Estimated by a model fitted to DFT

compound  functional  work of separation [J/m2]
TeO2(100) on top of ZnCO3(10-14)  ML-predicted r2SCAN+rVV10  0.5